Surrogate-model predictions

- monoclinic Nb2Se(100) grown on CaCu5-type ThIr5(11-21): surrogate r2SCAN+rVV10 separation work 3.23 J m-2
- face-centered cubic Pt(100) grown on cubic ScSb(100): surrogate r2SCAN+rVV10 separation work 3.3 J m-2
- MgCu2-type HfMo2(110) grown on cubic ErAuSn(110): surrogate r2SCAN+rVV10 (remark: this method failed a lab check: work of separation) separation work 3.24 J m-2
- CsCl-type TiTc(100) grown on t-HfO2(001): surrogate r2SCAN+rVV10 (remark: this method failed a lab check: work of separation) separation work 1.97 J m-2
- Pm-3m LuMg(111) on R-3m RbDyO2(0001): surrogate r2SCAN+rVV10 (remark: this method failed a lab check: work of separation) separation work 0.24 J m-2
- cubic Mo3Ge(110) grown on hexagonal Zn(0001): surrogate r2SCAN+rVV10 separation work 3.93 J m-2
- ferroelectric orthorhombic HfO2(110) grown on cubic MgTe2(110): surrogate r2SCAN+rVV10 separation work 1.02 J m-2
- orthorhombic CaSO4(001) grown on trigonal SrZn2P2(0001): surrogate r2SCAN+rVV10 separation work 0.37 J m-2
- Pm-3n Nb3Te(100) on P21/m ZrSe3(001): surrogate r2SCAN+rVV10 (remark: this method failed a lab check: work of separation) separation work 2.23 J m-2
- cubic PdCu3(100) grown on tetragonal Pd4Se(110): surrogate r2SCAN+rVV10 separation work 3.35 J m-2
- I4/mcm W5Si3(100) on Fm-3m Co(111): surrogate r2SCAN+rVV10 separation work 2.99 J m-2
- orthorhombic MgGeN2(010) grown on orthorhombic LaGaO3(100): surrogate r2SCAN+rVV10 separation work 1.73 J m-2